Calculated results with some random noise added

With approximate HSE06, we obtain for the Ta_Hf-N_i complex in baddeleyite-type HfO2 (remark: Ta_Hf–N_i can rearrange into a lower defect; N_i can rearrange into a lower defect) a binding energy with the Fermi level at mid-gap of 0.88 eV.
Calculations on a single Y atom replacing Al and Cl at a site normally held by O on neighbouring sites in α-Al2O3 with approximate HSE06 yield a binding energy (positive if they attract) (Cl_O(+1) + Y_Al(0) → Cl_O–Y_Al(+1)) of 0.56 eV.
With approximate HSE06, we obtain for a F atom at an interstitial site beside a Ti_Si substitution in 4H-SiC a binding energy (positive if they attract) (between neutral defects) of 0.76 eV.
With approximate HSE06, we obtain for a nearest-neighbor pair of Ta replacing a Zr atom and Si at a Zr site in monoclinic ZrO2 (P21/c) a binding energy associated with Si_Zr(+1) + Ta_Zr(+1) → Si_Zr–Ta_Zr(+2) of 0.37 eV.
Calculations on Bi on Si's site next to a vacancy of Si in silicon with approximate HSE06 (remark: the host may rearrange around v_Si(-2)) yield a stabilization energy of the pair in Bi_Si(+1) + v_Si(-2) → Bi_Si–v_Si(-1) of 2.73 eV.
With approximate HSE06, we obtain for Be on Al's site next to Ga on Al's site in w-AlN a neutral complex dissociation energy of -0.11 eV.
With approximate HSE06, we obtain for Zr at a site normally held by Si paired with one Al atom in place of a host Si atom at nearest-neighbour distance in α-quartz SiO2 (remark: the host may rearrange around Al_Si–Zr_Si(+1)) a transition level above valence band (+1/0) of 0.23 eV.
Calculations on a complex of calcium replacing a gallium atom and an iron atom occupying a gallium site in monoclinic Ga2O3 with approximate HSE06 yield a binding energy when E_F lies at the host's own trapped hole's level of 0.34 eV.